These calculated values have been blurred a little, so none is exact.

The table lists the approximate r2SCAN+rVV10 ideal work of separation for orthorhombic ZrGeTe₄ (010) covered by cubic BaSnO₃ (110) as 0.57 J/m^2.
Approximate HSE06 + spin-orbit coupling puts the CBO (second layer − the first layer) for an AlₓGa₁₋ₓP (x = 0.125)/AlₓGa₁₋ₓP (x = 0.25) heterostructure (substrate: GaP(001)) at -0.32 eV.
The approximate hybrid DFT (HSE06) result for the transition level ε(2-/4-) measured down from the CBM of a complex of F replacing O and N at an interstitial site in monoclinic HfO₂ (remark: F_O–N_i(-2) can rearrange into a lower defect; F_O–N_i can rearrange into a lower defect; at or just beyond a band edge in HSE06) is about 0.2 eV.
Result for Nb migration by the vacancy mechanism in Au (Fm-3m, fcc, on Au's site, paired with a vacancy of Au), approximate DFT (r2SCAN) level, dopant–vacancy binding energy (positive for a bound pair): about 0.1 eV.
When P3121 BaZnO2(10-10) on Fd-3m Si(111) is treated with approximate r2SCAN+rVV10 with HSE06 band edges, the VBO (film − the substrate) is about -2.2 eV.
The entry for P on Ge's site next to Sb on Ge's site in diamond-cubic Ge (Fd-3m) records the approximate hybrid DFT (HSE06) metastable transition level ε(+/0) measured from the VBM as about 0.48 eV.
System: B in a void of the film (site 1, with 3 Ti and 5 Ge as neighbours) at a contact of amorphous Ti0.50Ge0.50 on Ge, sample 2; functional: approximate r2SCAN (VASP, unrelaxed, k points: 2); change in electron Schottky barrier height: about -0.26 eV.
For the dopant energy in bulk Si relative to bulk Si₀.₇₅Ge₀.₂₅ of boron occupying germanium or silicon sites at the interface of silicon grown on (001)-oriented Si₀.₇₅Ge₀.₂₅ (1.66×10¹⁴ per cm²) (remark: the alloy is an ordered stand-in), approximate hybrid DFT (HSE06) yields about 0.18 eV.
When orthorhombic Ag₂GeS₃ (100) covered by monoclinic Nb₂O₅ (001) is treated with approximate r2SCAN+rVV10, the ideal work of separation is 0.2 J/m^2.
Density functional theory with approximate hybrid DFT (HSE06) puts the Eb (neutral pair from neutral constituents, positive if bound) for a complex of Si replacing Al and an O monovacancy in rhombohedral LaAlO₃ (R3̄c, No. 167) at -0.31 eV.
Entry for As on Si's site next to B on Si's site in 4H-SiC (P63mc): approximate hybrid DFT (HSE06) Eb (neutral pair from neutral constituents, positive if bound) = about 3.35 eV.
For Ru2B3 on InGaP2(001) (remark: this method failed its lab check), approximate r2SCAN with HSE06 band edges gives the barrier height ΦBp as about 1.17 eV.
Q: What is the approximate hybrid DFT (HSE06) Eb (EF at the CBM, positive if bound) for a complex of Sn replacing Ga and H at an interstitial site in gallium nitride (GaN)? A: 1.0 eV.
Based on approximate hybrid DFT (HSE06), the 3D migration energy barrier Em for interstitial Mo diffusion in Si (neutral charge state) (remark: At the highest saddle the closed shell isn't the lowest electronic state; If the spin changes on the way, to 2 unpaired electrons, the barrier in r2SCAN could be as low as 2.26 eV; If the spin changes on the way, to 2 unpaired electrons, the barrier in HSE06 could be as low as 2.20 eV; If the spin changes on the way, to 4 unpaired electrons, the barrier in r2SCAN in the smaller cell could be as low as 2.32 eV) is estimated at 2.50 eV.
Approximate r2SCAN+rVV10 ideal work of separation for In (101) deposited on BaF₂ (110) (fluorite structure) (remark: this method failed a lab check: a work of adhesion's change between two substrates): about 0.71 J/m^2.
For a system consisting of a complex of Ga replacing Hf and Ta replacing Hf in monoclinic hafnium zirconium oxide (HfZrO₄) (Pc, No. 7, an ordered alloy) (remark: some electrons of Ga_Hf–Ta_Hf(-4) may be the host's own; some electrons of Ga_Hf–Ta_Hf(-5) may be the host's own; Ga_Hf–Ta_Hf(-5) may not be converged; the host may rearrange around Ga_Hf–Ta_Hf(-5); the host may rearrange around Ga_Hf–Ta_Hf(-4)), the approximate DFT (r2SCAN) transition level ε(4-/5-) measured from the VBM is about 4.90 eV.
Note that the approximate DFT (r2SCAN) 3D migration energy barrier Em for As-vacancy-assisted migration of As-site P in gallium arsenide (GaAs) (1- charge state) is 2.73 eV.
